{"formula": "LaAl0.5Lu0.5O3/KTaO3 on YInO3(001)", "xc": "an ML model of a dielectric-dependent hybrid + SOC", "remark": "this method failed a lab check", "conduction band offset Ec(KTaO3) − Ec(LaAl0.5Lu0.5O3) [eV]": -2.96}